Crystal, Space group, Method, Bare plasma frequency ω_pl [eV]
W-Pd-Pt compound W2Pd3Pt4, "C2/m, no. 12", ML-r2SCAN, 3.59